Surrogate-model predictions

B migration by the interstitial mechanism in In2O3 in Ia-3 (bixbyite, charge -1) was studied in ML-estimated HSE, where its migration barrier equals 1.99 eV. Migration of the cobalt interstitial in monoclinic hafnium oxide (3+ charge state) was studied in ML-r²SCAN, where its migration barrier equals 3.67 eV. Migration of the selenium interstitial in α-quartz germanium dioxide (neutral charge state) was studied in surrogate r²SCAN, where its migration barrier equals 0.95 eV. Within surrogate r²SCAN, Sn migration by the interstitial mechanism in Ga2O3 in C2/m (β-phase, charge 0) is found to have a migration barrier of 0.68 eV. Migration of the yttrium interstitial in silicon (Si) (1+ charge state) was studied in estimated r²SCAN, where its migration barrier equals 1.54 eV. Diffusion of germanium-site cobalt via germanium vacancies in germanium (Ge) (neutral charge state) was studied in ML-estimated HSE, where its migration barrier equals 0.95 eV. Migration of the bismuth interstitial in gallium nitride (GaN) (3+ charge state) was studied in ML-predicted r²SCAN, where its migration barrier equals 1.54 eV. Within ML-predicted HSE, diffusion of carbon-site manganese via carbon vacancies in diamond-cubic carbon (neutral charge state) is found to have a migration barrier of 7.65 eV.